In0.25Ga0.75As0.4375P0.5625/Si0.0625Ge0.90625Sn0.03125 on InP(001) was studied in ML-HSE06 + SOC (remark: this method failed a lab check), where its hole barrier from the first layer into the second equals -0.6 eV. Within ML-HSE06 + SOC, the InxAl1−xAs (x = 0.5)/Al0.8125Ga0.1875As0.125Sb0.875 heterojunction grown on In0.9375Ga0.0625P(001) (remark: this method failed a lab check) is found to have a hole barrier from the first layer into the second of -0.8 eV. the InAs/ZnxMg1−xTe (x = 0.5) heterojunction grown on InP(001) was studied in ML-HSE06 + SOC (remark: this method failed a lab check), where its hole barrier from the first layer into the second equals 0.3 eV. the Si1−xGex (x = 0.40625)/Si1−xGex (x = 0.28125) heterojunction grown on ZnS0.375Te0.625(110) was studied in ML-HSE06 + SOC (remark: this method failed a lab check), where its hole barrier from the first layer into the second equals 0.1 eV. the InxAl1−xP (x = 0.875)/In0.875Ga0.125As0.3125P0.6875 heterojunction grown on InP(001) was studied in ML-HSE06 + SOC (remark: this method failed a lab check), where its hole barrier from the first layer into the second equals -0.2 eV. In0.3125Al0.1875Ga0.5As/In0.125Al0.6875Ga0.1875As0.625Sb0.375 on InP(110) was studied in ML-HSE06 + SOC (remark: this method failed a lab check), where its hole barrier from the first layer into the second equals -0.1 eV. In0.125Ga0.875As/Al0.75Ga0.25Sb on AlAs(001) was studied in ML-HSE06 + SOC (remark: this method failed a lab check), where its hole barrier from the first layer into the second equals -0.8 eV. the In0.125Al0.8125Ga0.0625N/InxGa1−xN (x = 0.25) heterojunction grown on GaN(0001) was studied in ML-HSE06 + SOC (remark: this method failed a lab check), where its hole barrier from the first layer into the second equals -0.7 eV. Within ML-HSE06 + SOC, Zn0.25Mg0.75S/Zn0.875Mg0.125S on GaSb(110) (remark: this method failed a lab check) is found to have a hole barrier from the first layer into the second of -0.7 eV. the InxGa1−xAs (x = 0.4375)/In0.125Al0.75Ga0.125As0.4375Sb0.5625 heterojunction grown on GaAs(001) was studied in ML-HSE06 + SOC (remark: this method failed a lab check), where its hole barrier from the first layer into the second equals -0.3 eV. the GaAs/GaAs1−xPx (x = 0.5625) heterojunction grown on Ge(110) was studied in ML-HSE06 + SOC (remark: this method failed a lab check), where its hole barrier from the first layer into the second equals 0.2 eV. the MgS1−xTex (x = 0.5625)/In0.6875Ga0.3125As0.5Sb0.5 heterojunction grown on GaAs(001) was studied in ML-HSE06 + SOC (remark: this method failed a lab check), where its hole barrier from the first layer into the second equals -1.4 eV. the InxGa1−xAs (x = 0.3125)/AlAs1−xPx (x = 0.3125) heterojunction grown on InP(001) was studied in ML-HSE06 + SOC (remark: this method failed a lab check), where its hole barrier from the first layer into the second equals 0.5 eV. Within ML-HSE06 + SOC, Hg0.25Zn0.75Se0.9375Te0.0625/GaAs on In0.3125Al0.6875P(110) (remark: this method failed a lab check) is found to have a hole barrier from the first layer into the second of -0.4 eV. the ZnxCd1−xSe (x = 0.6875)/ZnxCd1−xSe (x = 0.8125) heterojunction grown on Zn0.8125Cd0.1875Se(001) was studied in ML-HSE06 + SOC (remark: this method failed a lab check), where its hole barrier from the first layer into the second equals 0.0 eV. the MgSe1−xTex (x = 0.1875)/InxAl1−xP (x = 0.5625) heterojunction grown on GaAs0.4375Sb0.5625(110) was studied in ML-HSE06 + SOC (remark: this method failed a lab check), where its hole barrier from the first layer into the second equals -0.8 eV. the GaAs/InxAl1−xP (x = 0.25) heterojunction grown on AlP(001) was studied in ML-HSE06 + SOC (remark: this method failed a lab check), where its hole barrier from the first layer into the second equals 1.0 eV. the In0.1875Ga0.8125As0.625Sb0.375/AlAs1−xPx (x = 0.8125) heterojunction grown on AlAs(001) was studied in ML-HSE06 + SOC (remark: this method failed a lab check), where its hole barrier from the first layer into the second equals 1.4 eV. the InxGa1−xAs (x = 0.625)/InAs heterojunction grown on InAs0.8125Sb0.1875(001) was studied in ML-HSE06 + SOC (remark: this method failed a lab check), where its hole barrier from the first layer into the second equals 0.1 eV. the Ge1−xSnx (x = 0.0625)/Hg0.3125Zn0.6875S0.4375Te0.5625 heterojunction grown on Al0.9375Ga0.0625As(110) was studied in ML-HSE06 + SOC (remark: this method failed a lab check), where its hole barrier from the first layer into the second equals 0.7 eV. Within ML-HSE06 + SOC, the Si1−xGex (x = 0.03125)/Al0.8125Ga0.1875As0.375P0.625 heterojunction grown on Si0.75Ge0.25(001) (remark: this method failed a lab check) is found to have a hole barrier from the first layer into the second of 0.4 eV. the InxGa1−xN (x = 0.1875)/InxAl1−xN (x = 0.125) heterojunction grown on Cd0.0625Zn0.9375O(0001) was studied in ML-HSE06 + SOC (remark: this method failed a lab check), where its hole barrier from the first layer into the second equals 0.5 eV. Within ML-HSE06 + SOC, the Zn0.3125Cd0.25Mg0.4375S/Ge heterojunction grown on Ge(110) (remark: this method failed a lab check) is found to have a hole barrier from the first layer into the second of -2.4 eV. Within ML-HSE06 + SOC, the ZnS0.375Se0.25Te0.375/In0.5Al0.0625Ga0.4375As0.1875P0.8125 heterojunction grown on GaAs(001) (remark: this method failed a lab check) is found to have a hole barrier from the first layer into the second of 0.0 eV.